These notes report only estimates from a machine-learned model of what the named methods would give, not calculations or measurements. Some random noise has been added.

The ML-HSE06 result for the binding energy (cost of moving the two defects far apart, all species neutral) of interstitial Mo captured by a vacancy on the Ce sublattice in fluorite CeO2 is 6.8 eV.
System: the Si monovacancy next to the As-on-C substitution in 3C-SiC; functional: ML-HSE06; neutral complex binding energy: 5.1 eV.
At the ML-HSE06 level, the binding energy (energy released when two neutral defects form a neutral pair) for substitutional P on the O site paired with one H atom in an interstitial position at nearest-neighbour distance in hafnon, HfSiO4 is about 4.40 eV.
Our ML-HSE06 estimate of the pair stabilization energy (energy saved by combining two neutral defects into a neutral complex) for the 1NN complex of a single Zr atom replacing Zn with the O interstitial in zinc-blende ZnS is 4.6 eV.
Q: What is the ML-HSE06 pairing energy (isolated neutral defects minus neutral pair, positive if bound) for the V_F defect in the first coordination shell of a single Ag atom replacing Ca in CaF2 (Fm-3m)? A: about 4.9 eV.
